Surrogate-model predictions

SnO2 in P42/mnm, Fe_Sn-V_Sn pair with charge 0, rutile by ML-estimated HSE06 => rate-limiting migration barrier 3.52 eV
ZrO2, interstitially diffusing Ar in charge state 0, tetragonal by ML-estimated r2SCAN => diffusion barrier 1.43 eV